{"formula": "interface between Pt(111) and Ti-terminated 312 MAX-structured Ti3SiC2(0001)", "xc": "ML-r2SCAN+rVV10", "remark": "this method failed a lab check", "interface separation energy [J/m^2]": 6.1}
{"formula": "interface between Cu(111) and MnP-structured NiGe(111)", "xc": "ML-r2SCAN+rVV10", "remark": "this method failed a lab check", "interface separation energy [J/m^2]": 2.7}
{"formula": "interface between TiN(001) and SiC(11−20) (4H type)", "xc": "ML-r2SCAN+rVV10", "remark": "this method failed a lab check", "interface separation energy [J/m^2]": 1.9}
{"formula": "interface between CuZn(110) and lithium niobate-structured LiNbO3(11−20)", "xc": "ML-r2SCAN+rVV10", "remark": "this method failed a lab check", "interface separation energy [J/m^2]": 0.8}
{"formula": "interface between Ta(110) and CuAl2-structured Ta2Si(101)", "xc": "ML-r2SCAN+rVV10", "remark": "this method failed a lab check", "interface separation energy [J/m^2]": 4.7}
{"formula": "interface between Nb(110) and rock salt-structured VC(001)", "xc": "ML-r2SCAN+rVV10", "remark": "this method failed a lab check", "interface separation energy [J/m^2]": 4.0}
{"formula": "interface between Pt(111) and MnP-structured PtSi(111)", "xc": "ML-r2SCAN+rVV10", "remark": "this method failed a lab check", "interface separation energy [J/m^2]": 3.6}
{"formula": "interface between Bi(0001) and rhombohedral MoB2-structured MoB2(10−14)", "xc": "ML-r2SCAN+rVV10", "remark": "this method failed a lab check", "interface separation energy [J/m^2]": 1.2}
{"formula": "interface between Pd(001) and rock salt-structured TiC(001)", "xc": "ML-r2SCAN+rVV10", "remark": "this method failed a lab check", "interface separation energy [J/m^2]": 3.3}
{"formula": "interface between Sb(0001) and thortveitite-structured Sc2Si2O7(111)", "xc": "ML-r2SCAN+rVV10", "remark": "this method failed a lab check", "interface separation energy [J/m^2]": 0.3}
{"formula": "interface between W(110) and ZrO2(110) (polar orthorhombic hafnia type)", "xc": "ML-r2SCAN+rVV10", "remark": "this method failed a lab check", "interface separation energy [J/m^2]": 2.1}
{"formula": "interface between Ag(111) and rutile-structured OsO2(101)", "xc": "ML-r2SCAN+rVV10", "remark": "this method failed a lab check", "interface separation energy [J/m^2]": 1.3}
{"formula": "interface between Al(001) and antifluorite-structured Li2O(111)", "xc": "ML-r2SCAN+rVV10", "remark": "this method failed a lab check", "interface separation energy [J/m^2]": 0.4}
{"formula": "interface between Zn(0001) and zircon-structured HfSiO4(100)", "xc": "ML-r2SCAN+rVV10", "remark": "this method failed a lab check", "interface separation energy [J/m^2]": 0.5}
{"formula": "interface between Ta(110) and β-NaFeO2-structured MgSiN2(100)", "xc": "ML-r2SCAN+rVV10", "remark": "this method failed a lab check", "interface separation energy [J/m^2]": 2.9}
{"formula": "Bi(0001) on ZnTiO3(0001) (ilmenite structure)", "xc": "ML-r2SCAN+rVV10", "remark": "this method failed a lab check", "interface separation energy [J/m^2]": 0.5}